# Machine-learning estimates

an ML model of a dielectric-dependent hybrid + SOC run on PbSnO3/Y0.5Bi0.5ScO3 heterojunction grown on GdScO3(001) (remark: this method failed a lab check) finished: electron barrier from the first layer into the second = 1.41 eV
ML-r2SCAN with HSE06 band edges run on K5Ag3Mo4O16 (space group P1), interstitial O (remark: further charges may be stable) finished: transition level above valence band (+1/0) = 0.56 eV